Throughout this document, values are a machine-learned model's estimates of what the named functional would produce, not calculations or measurements. Some random noise has been added.

According to ML-predicted HSE06, the complex binding energy (sum of the two neutral formation energies minus that of the neutral pair) for Co at an interstitial site paired with the As_Hf substitutional defect at nearest-neighbour distance in monoclinic HfO2 equals 2.52 eV.
Turning to the first-neighbour pair formed by a vacant O site and one Si atom in place of a host Sc atom in bixbyite Sc2O3, the ML-predicted HSE06 defect binding energy (pair and separate parts all uncharged, positive means bound) amounts to about 0.1 eV.
The ML-predicted HSE06 prediction for the defect-pair binding energy (all species neutral, positive for attraction) of an interstitial Cr atom next to the Fe_N substitutional defect in Si2N2O is 3.7 eV.
The ML-predicted HSE06 value of the complex binding energy (sum of the two neutral formation energies minus that of the neutral pair) for the first-neighbour pair formed by a single Cr atom replacing La and one Ru atom in an interstitial position in La2O3 is 3.0 eV.
In the case of As substituting for S adjacent to the C-on-S substitution in MoS2 (P63/mmc), the neutral-state binding energy from ML-predicted HSE06 is 0.4 eV.
The entry for the 1NN complex of one Bi atom in place of a host Mo atom with an added Ni atom on top of the layer in monolayer MoS2 records the ML-predicted HSE06 binding energy (neutral pair relative to its separate neutral parts, positive if bound) as 2.2 eV.
In ML-predicted HSE06, the pair binding strength (energy by which the neutral pair lies below its separate neutral constituents) associated with one Se atom in place of a host As atom next to the Sr_B substitutional defect in zinc-blende BAs is 2.4 eV.
When a defect pair in TiO2 (P42/mnm) with a single W interstitial next to As at a site normally held by Ti is treated with ML-predicted HSE06, the neutral complex binding energy is 0.9 eV.
We consider an interstitial F atom adjacent to an interstitial Ni atom in GaAs (F-43m), for which the ML-predicted HSE06 binding energy (energy released when two neutral defects form a neutral pair) is about 1.1 eV.
At the ML-predicted HSE06 level, the binding energy for an empty O lattice site in the first coordination shell of Au on the In sublattice in InGaZnO4 (remark: all defects neutral) is 2.7 eV.
With the ML-predicted HSE06 functional, the pairwise binding energy for a defect pair in MgO with interstitial S next to S on the O sublattice (remark: all defects neutral) works out to 0.4 eV.
This section concerns the first-neighbour pair formed by the Si-on-O substitution and one Sc atom in place of a host Zr atom in monoclinic ZrO2, whose neutral-state binding energy in ML-predicted HSE06 is about 0.9 eV.
In the case of a defect pair in BeO with Cu at an interstitial site next to Si substituting for O, the pair binding strength (energy by which the neutral pair lies below its separate neutral constituents) from ML-predicted HSE06 is about 4.75 eV.
Applied to the first-neighbour pair formed by the Re-on-C substitution and Ti substituting for C in diamond, ML-predicted HSE06 gives the binding energy (energy released when two neutral defects form a neutral pair) as 1.2 eV.
Estimated neutral complex binding energy for one Si atom in place of a host As atom and an interstitial W atom in adjacent positions in the zinc-blende AlAs lattice (ML-predicted HSE06): 2.0 eV.
Applied to tetragonal SrTiO3 containing Bi at a site normally held by O and B occupying one Ti site as nearest neighbours, ML-predicted HSE06 gives the defect-pair binding energy (all species neutral, positive for attraction) as about 3.60 eV.
